Q: What does ML-r²SCAN give for Ca6Se3S2O (space group P-1, #2)?
A: The elastic modulus (E) is 92 GPa.

Task: estimate the ML-r²SCAN result for Y3Zr2Fe2 (space group C2/m, #12).
Answer: elastic modulus (E) 71 GPa

Task: estimate the ML-r²SCAN result for Mn5Ge25Ru4Pt6 (space group P3m1, #156).
Answer: elastic modulus (E) 138 GPa

Q: What does ML-r²SCAN give for As2P4PdPbSe4O26 (space group P-1, #2)?
A: The elastic modulus (E) is 53 GPa.

Task: estimate the ML-r²SCAN result for CoNi3Cu (space group R3m, #160).
Answer: elastic modulus (E) 245 GPa

Q: What does ML-r²SCAN give for TiMnFeGe3C (space group P4mm)?
A: The elastic modulus (E) is 200 GPa.

Q: What does ML-r²SCAN give for Sr2MgIr4Ge3 (space group P-4m2, #115)?
A: The elastic modulus (E) is 143 GPa.

Q: What does ML-r2SCAN+rVV10 give for Li3BiSb2 (space group Immm, #71)?
A: The elastic modulus (E) is 52 GPa.